# Surrogate-model predictions for known or invented materials

Ti6IrGa (Pm-3), Ti_Ir + Ir_Ti antisite pair, charge: 0 / ML-r²SCAN / energy to exchange two nearby atoms: 0.91 eV
ThCo (P-6m2) / ML-r²SCAN / shear modulus: 20.8 GPa
olivine-type CaMnGeO4 / ML-r²SCAN+U / bulk modulus: 106 GPa
Li7I6Br (R3), (0001) surface / ML-r²SCAN+rVV10 / ionization potential: 6.82 eV